amorphous SiO2/HfO2 with an oxide layer of 75% Ac and 25% Li by ML-r2SCAN meta-GGA (remark: a learned potential made the glass; this method failed a lab check; the HfO2 is largely crystalline) → Vth shift -0.701 V